Machine-learning estimates, not calculations

Compound & Method & Remark & Result \\
\hline
cubic Cu3TaS4(100) covered by cubic SrO(100) & ML-r²SCAN+rVV10 & - & ideal work of separation (W_sep) 0.96 J/m2 \\
rhombohedral Ni3C(01-12) covered by CaCu5-type ThIr5(11-21) & ML-r²SCAN+rVV10 & - & ideal work of separation (W_sep) 4.6 J/m2 \\
rhombohedral LaAlO3(01-12) covered by antiperovskite K3OI(100) & ML-r²SCAN+rVV10 & - & ideal work of separation (W_sep) 1.71 J/m2 \\
Im-3m Mo(100) on R-3c LaCuO3(01-12) & ML-r²SCAN+rVV10 & - & ideal work of separation (W_sep) 5.98 J/m2 \\
P-4m2 Si3Ge(112) [diamond structure (110)] on Pnma MoO3(100) & ML-r²SCAN+rVV10 & - & ideal work of separation (W_sep) 1.64 J/m2 \\
rhombohedral RbHoS2(10-14) covered by cubic K2O(111) & ML-r²SCAN+rVV10 & - & ideal work of separation (W_sep) 0.48 J/m2 \\
film of Ag(111) on MoSi-terminated Mo3Si(001) & ML-r²SCAN+rVV10 & this method has passed no lab check, and failed one on pairs that react & separation work 2.51 J/m2 \\
orthorhombic SnS(100) covered by rhombohedral SrCN2(01-12) & ML-r²SCAN+rVV10 & - & ideal work of separation (W_sep) 0.39 J/m2 \\
β-ZrMo2O8(20-1) covered by orthorhombic YCuS2(001) & ML-r²SCAN+rVV10 & - & ideal work of separation (W_sep) 0.39 J/m2 \\
L12 VRh3(110) covered by orthorhombic Pd3S(111) & ML-r²SCAN+rVV10 & - & ideal work of separation (W_sep) 4.21 J/m2 \\
P63/mmc Be(0001) on Pnma GeSe(100) & ML-r²SCAN+rVV10 & this method failed a lab check: work of separation & ideal work of separation (W_sep) 0.57 J/m2 \\
trigonal Ge2As2Te5(0001) covered by hexagonal Tc(0001) & ML-r²SCAN+rVV10 & this method failed a lab check: work of separation & ideal work of separation (W_sep) 1.86 J/m2 \\